Crystal; Functional; Remark; Work of interfacial separation [J/m2]
CsCl-type TmTl(100)/cubic CoGa(110); ML-r²SCAN+rVV10; this method failed a lab check; 3.4
hexagonal VP(10-10)/marcasite-type NiSb2(010); ML-r²SCAN+rVV10; this method failed a lab check; 1.3
Fm-3m Cu(111) on Pa-3 PdSb2(111), fit 2; ML-r²SCAN+rVV10; this method failed a lab check; 2.3
F-43m CuCl(110) on Amm2 BaTiO3(010); ML-r²SCAN+rVV10; this method failed a lab check; 1.0
orthorhombic Y3Ge4(001)/monoclinic ZnWO4(010); ML-r²SCAN+rVV10; this method failed a lab check; 1.4
Fm-3m TaN(100) on Cmc21 Si2N2O(110); ML-r²SCAN+rVV10; this method failed a lab check; 2.2
hexagonal Hf(10-10)/rhombohedral B(01-12); ML-r²SCAN+rVV10; this method failed a lab check; 4.8
fcc Cu(111)/anti-PbCl2-type Cs2S(001); ML-r²SCAN+rVV10; this method failed a lab check; 0.6
SiO2(001) [P43212]/monoclinic In2Ge2O7(010); ML-r²SCAN+rVV10; this method failed a lab check; 2.3
cubic BeS(110)/rhombohedral Al2O3(01-12), coincidence cell 2; ML-r²SCAN+rVV10; this method failed a lab check; 1.1
rhombohedral CdCN2(01-12)/rhombohedral LiCoO2(10-14); ML-r²SCAN+rVV10; this method failed a lab check; 1.0
cubic NiAl(111)/fcc Ag(110), coincidence cell 4; ML-r²SCAN+rVV10; this method failed a lab check; 2.7